These calculated values have been blurred a little, so none is exact

Crystal & Symmetry & System & Functional & Remark & Result \\
\hline
4H-SiC & - & gallium replacing a silicon atom beside substitutional fluorine on the carbon sublattice & approximate HSE06 & - & fixed-charge binding energy (q = +2) 2.82 eV \\
In0.5Ga0.5As, with In and Ga in alternate (001) planes (the real alloy is mostly random) & - & vacancy on the In sublattice with S at a site normally held by As as its nearest neighbour & approximate HSE06 & v_In can rearrange into a lower defect & charge-neutral pair binding energy 1.09 eV \\
wurtzite GaN & - & Al-on-Ga substitution paired with the N_i defect at nearest-neighbour distance & approximate HSE06 & - & binding energy of the neutral pair -0.14 eV \\
bulk 2H-WS2 & - & 1NN complex of a vacant S site with Cl occupying one S site & approximate HSE06 & - & fixed-charge binding energy for Cl_S(+1) + v_S(-1) → Cl_S–v_S(0) 0.31 eV \\
wurtzite AlN & - & Zr_Al substitution beside a Mg_Al substitution & approximate HSE06 & - & binding energy for E_F pinned at the conduction band's bottom -0.1 eV \\
beta-Ga2O3 & - & Li atom occupying a Ga site paired with S at an O site & approximate HSE06 & - & energy released by the reaction Li_Ga(-2) + S_O(0) → Li_Ga–S_O(-2) 0.29 eV \\
wurtzite ZnO & - & complex of substitutional Si on the Zn sublattice and Si substituting for Zn & approximate HSE06 & Si_Zn–Si_Zn(+4) may not be converged & binding energy (positive if they attract) (Si_Zn(+2) + Si_Zn(+2) → Si_Zn–Si_Zn(+4)) -2.4 eV \\
diamond cubic Si & Fd-3m & O interstitial with O at an interstitial site as its nearest neighbour & approximate HSE06 & - & binding energy of the 0 complex 0.43 eV \\
theta-Al2O3 & - & N at an O site paired with a missing O atom & approximate HSE06 & - & binding energy (positive if they attract) (N_O(-1) + v_O(0) → N_O–v_O(-1)) 0.04 eV \\
bixbyite Y2O3 & - & Ca on Y's site next to N on O's site & approximate HSE06 & - & pair binding energy (Ca_Y(-1) + N_O(0) → Ca_Y–N_O(-1)) -0.09 eV \\
InGaZnO4 & P2/m & Li on Zn's site next to a vacancy of In, an ordered alloy & approximate HSE06 & Li_Zn–v_In(+1) can rearrange into a lower defect; the host may rearrange around Li_Zn–v_In(+1); a lower state of Li_Zn–v_In(+1) may be missing; Li_Zn–v_In can rearrange into a lower defect; the host may rearrange around v_In(0) & binding energy (positive if they attract) (Li_Zn(+1) + v_In(0) → Li_Zn–v_In(+1)) 0.88 eV \\
cubic In2O3 & - & Sn_In substitution paired with an O atom at an interstitial site & approximate HSE06 & - & binding energy of the complex formed via Sn_In(+1) + O_i(-2) → Sn_In–O_i(-1) 0.52 eV \\
zinc-blende GaAs & - & Si_As substitution paired with a vacancy on the As site & approximate HSE06 & v_As can rearrange into a lower defect & binding energy (attraction positive) for Si_As(-1) + v_As(+3) → Si_As–v_As(+2) 0.86 eV \\
hexagonal La2O3 & - & substitutional N on the O sublattice next to a vacancy on the O site & approximate HSE06 & a level of N_O–v_O may be missing & binding energy of the complex formed via N_O(-1) + v_O(0) → N_O–v_O(-1) -0.04 eV \\
α-quartz SiO2 & - & N on O's site next to interstitial F & approximate HSE06 & N_O–F_i can rearrange into a lower defect; F_i can rearrange into a lower defect & energy gain upon N_O(-1) + F_i(-1) → N_O–F_i(-2) -1.57 eV \\
monoclinic HfO2 & P21/c & nearest-neighbour configuration of an extra N atom between lattice sites and substitutional S on the O site & approximate HSE06 & S_O–N_i(-3) may not be converged; S_O–N_i can rearrange into a lower defect; N_i(-3) can rearrange into a lower defect; the host may rearrange around N_i(-3); N_i can rearrange into a lower defect; a level of S_O–N_i may be missing & binding energy at E_F = the conduction band's bottom 0.26 eV \\